Estimates for ideal, clean interfaces

According to ML-estimated r2SCAN+rVV10, Cu6Sn5(100)/LaSn3(100) has a W_sep of 1.5 J/m2.

At the ML-estimated r2SCAN+rVV10 level, Nb(100)/AgInTe2(001) (remark: this method failed a lab check: work of separation) shows a W_sep of 2.5 J/m2.